Predictions of a model fitted to DFT for real and hypothetical materials (not calculations):

At the ML-r2SCAN level, Cu4Si3 [P-3m1] shows a plasma frequency of 6.87 eV.
According to ML-r2SCAN, tetragonal BaIr2AsP [I4mm] has a plasma frequency of 3.93 eV.
According to ML-r2SCAN, rhombohedral Ca2Pt3OsO12 [R-3m] has a plasma frequency of 1.25 eV.
According to ML-r2SCAN+rVV10, tetragonal Pb3BiTe2 [I4/mmm] has a plasma frequency of 4.51 eV.
According to ML-r2SCAN, Pt2YZn6 [C2/m] has a plasma frequency of 5.20 eV.
According to ML-r2SCAN, Pt3Ga7 [Cmc21] has a plasma frequency of 3.97 eV.
According to ML-r2SCAN+rVV10, trigonal Bi7Se11 [P3m1] has a plasma frequency of 1.26 eV.
According to ML-r2SCAN, monoclinic Sr4V2CdAg2Pd13 [Pm] has a plasma frequency of 2.24 eV.
According to ML-r2SCAN, Ag5SbSe4 [Immm] has a plasma frequency of 1.34 eV.
According to ML-r2SCAN, tetragonal HfZrZn2 [P4/mmm] has a plasma frequency of 2.40 eV.
At the ML-r2SCAN level, monoclinic PdPt3Zn [P2_1/m] shows a plasma frequency of 3.34 eV.
At the ML-r2SCAN level, Ti6In2Si [P-62m] shows a plasma frequency of 1.98 eV.
According to ML-r2SCAN, triclinic Ti4InHf2Te [P-1] has a plasma frequency of 1.91 eV.
According to ML-r2SCAN, rhombohedral Rh3Si [R-3m] has a plasma frequency of 5.02 eV.
According to ML-r2SCAN, tetragonal Ca2MgAl8Pt2Au3 [I-42m] has a plasma frequency of 4.63 eV.
At the ML-r2SCAN level, hexagonal Y7Al5Ga3Ni [P-6m2] shows a plasma frequency of 2.32 eV.
At the ML-r2SCAN level, cubic LiIn4 [Im-3m] shows a plasma frequency of 8.37 eV.
According to ML-r2SCAN, rhombohedral YCu3Al7 [R-3c] has a plasma frequency of 3.84 eV.
According to ML-r2SCAN, Cu5Mg4Ga [P4/mmm] has a plasma frequency of 7.50 eV.
At the ML-r2SCAN level, orthorhombic Y5Ga2Ge2 [Cmce] shows a plasma frequency of 1.93 eV.
At the ML-r2SCAN level, orthorhombic Sc2Co4LiCu [Amm2] shows a plasma frequency of 3.12 eV.
At the ML-r2SCAN+rVV10, from the Fermi surface level, Zr3Se5 [Cmc21] shows a mean plasma frequency of 2.37 eV.
According to ML-r2SCAN+rVV10, tetragonal Ba4AsP [P4/mmm] has a plasma frequency of 2.24 eV.
According to ML-r2SCAN, rhombohedral HfOsRhGa [R3m] has a plasma frequency of 1.64 eV.